monoclinic Sc4In5Ga2 [P2/m, monoclinic] was studied in ML-DFT (r2SCAN), where its unscreened plasma frequency equals 3.47 eV.

tetragonal Zr5PdGa2 [I4/mmm, tetragonal] was studied in ML-DFT (r2SCAN), where its unscreened plasma frequency equals 3.29 eV.

monoclinic NaY6PdS2 [C2, monoclinic] was studied in ML-r²SCAN+rVV10, where its unscreened plasma frequency equals 1.60 eV.

Within ML-DFT (r2SCAN), monoclinic LaSc5SnP2IrPd [P2/m, monoclinic] is found to have an unscreened plasma frequency of 2.57 eV.